* C₆H₆OS₄ (Cc): ML-r²SCAN+rVV10 conduction-band effective mass 4.8 mₑ
* Na₄U₃V₄O₁₇ (Cm): ML-r²SCAN+U conduction-band effective mass 5.5 mₑ
* RbScP₂O₇ (C2): ML-r²SCAN conduction-band effective mass 4.6 mₑ
* NaGaAsH (P3m1): ML-r²SCAN conduction-band effective mass 0.132 mₑ
* GeTa₂O₆ (C2/c): ML-r²SCAN conduction-band effective mass 2.15 mₑ
* Li3Rb2AtO6 (C2/c): ML-r²SCAN conduction-band effective mass 0.82 mₑ
* C₇H₁₄ClNO₆ (P1̄): ML-r²SCAN+rVV10 conduction-band effective mass 8.5 mₑ
* Na₂Co₂B₆Br₆O₂₁ (C2/c): ML-r²SCAN+U conduction-band effective mass 9.2 mₑ